Machine-learning estimates, not calculations

- C2/m Ga2O3(100) on an I-42d MgSiAs2(001) substrate: surrogate r2SCAN+rVV10 ideal work of separation (W_sep) 0.5 J/m^2
- I4/mmm HfH2(112) on an I-42d SiO2(100) substrate: surrogate r2SCAN+rVV10 (remark: this method failed a lab check: work of separation) ideal work of separation (W_sep) 2.5 J/m^2
- Sr(001) on Mg-ended MgB2(0001) (aluminium diboride structure): surrogate r2SCAN+rVV10 (remark: this method has passed no lab check, and failed one on pairs that react) separation work 1 J/m^2
- C2/m Ni3Sn4(001) on P-3m1 PdTe2(0001): surrogate r2SCAN+rVV10 ideal work of separation (W_sep) 1.2 J/m^2
- Fm-3m VN(100) on a Fm-3m Ni(111) substrate: surrogate r2SCAN+rVV10 ideal work of separation (W_sep) 2.8 J/m^2
- F-43m TiCoSb(100) on an I-42m Cu2CdSnS4(001) substrate: surrogate r2SCAN+rVV10 ideal work of separation (W_sep) 2 J/m^2
- P-6m2 MoC(11-20) on R-3m Ba3P2O8(0001): surrogate r2SCAN+rVV10 (remark: this method failed a lab check: work of separation) ideal work of separation (W_sep) 1.1 J/m^2
- P21/c NdS2(100) on Fd-3m Si(110): surrogate r2SCAN+rVV10 ideal work of separation (W_sep) 1.2 J/m^2